Surrogate-model predictions

Within estimated r2SCAN+rVV10, P6222 TaGe2(10-10) on P63/mmc BN(0001) (remark: this method failed a lab check: work of separation) is found to have a work of separation of 0.66 J/m².